Estimated by a model fitted to DFT

{"formula": "molybdenum(110)–B-terminated aluminium diboride-structured magnesium diboride (10−14) interface", "xc": "estimated r2SCAN+rVV10", "remark": "this method has passed no lab check, and failed one on pairs that react", "ideal work of separation (W_sep) [J/m^2]": 3.44}
{"formula": "film of rubidium hydride (100) [Fm-3m] on lanthanum fluoride selenide (10-10) [P6_3/mmc]", "xc": "estimated r2SCAN+rVV10", "separation work [J/m^2]": 0.52}